Surrogate-model predictions for possibly hypothetical materials (not first-principles results):

compound & symmetry & system & functional & VBM depth below vacuum [eV] \\
\hline
PtSe2(001) slab & C2/c, #15 & from the bulk band edges & ML-r2SCAN & 5.41 \\